A fitted model's guesses (not calculations).

We ran ML-r²SCAN on a (0 0 1)-oriented CoGdSi surface [P4/nmm] and found that its adsorption energy of O by r2SCAN is -1.9 eV. We ran ML-BEEF-vdW, on RPBE's structures on a (1 1 2)-oriented VHf2Si2 surface [I41md] and found that its adsorption energy of H by BEEF-vdW is -1.1 eV. When a (0001)-oriented Ni2BeMn3Ge9C3 surface [P63/mmc] is calculated with ML-RPBE, the adsorption energy of S by RPBE is -0.6 eV. We ran ML-RPBE on the (110) surface of Ni3Zn [P42/nbc] and found that its adsorption energy of C by RPBE is 1.7 eV. We ran an ML model of the study of adsorption in HSE06+D4 (starting from r2SCAN+rVV10's structures) on a (1 0 1)-oriented scandium disilicate surface [P41212] and found that its adsorption energy of H by HSE06+D4 is 0.4 eV. We ran ML-RPBE on the (001) surface of Cu3Ge [Pmmn] and found that its adsorption energy of H by RPBE is -0.1 eV. When a (0 2 1)-oriented Rh2Mo2Al6HfO8 surface [C2] is calculated with ML-RPBE, the adsorption energy of N by RPBE is -0.6 eV. When the (01-11) surface of CrNi2Ga2 [P-3m1] is calculated with ML-RPBE, the adsorption energy of H by RPBE is -0.3 eV.